Estimates, from a fitted model

# ML-estimated bandgap [eV]; ML-estimated highest zone-centre phonon frequency [cm-1]; ML-estimated Vickers hardness H_V [GPa]; ML-estimated Debye temperature θ_D [K]
BiDySSeO = 0.59 464 2.36 212
Cs0.4Rb1.6TeSe4 = 1.68 250 1.02 144
RbS4 = 2.43 497 0.66 169
Na2InSbSe4 = 1.73 212 1.14 212
NaK3Si3Se8 = 2.79 515 1.28 173
Hg3PSe4Cl (#186) = 2.30 442 0.97 142
K2TiO3 (potassium metatitanate) = 4.21 791 3.22 368
Rb2SeCl2.4I3.6 = 1.66 251 0.71 125
K0.4Na1.6SrP2S6 = 3.57 580 1.77 242
La2.55Y0.45BiO7 = 2.72 662 7.0 385
ZnAl0.28Ga1.72O4 = 4.75 720 11.9 572
Li1.7333Na0.1507Ni0.0384O = 4.27 656 4.13 792
Ag3Ce2LiTe5 = 0.87 237 1.47 170
SnTa4Na2O13 = 3.94 925 8.6 453
Nb2NiMg3O9 = 3.43 825 10.3 588
YSeNO2 = 3.46 1172 4.02 300